Estimated by a model fitted to DFT

hexagonal NdGa2(0001)/cubic Pb(110) stack
functional: ML-estimated r2SCAN+rVV10
work of separation W_sep: 1.76 J/m²

I-42d ZnCN2(110) on Pmmm KAuO2(011)
functional: ML-estimated r2SCAN+rVV10
work of separation W_sep: 0.52 J/m²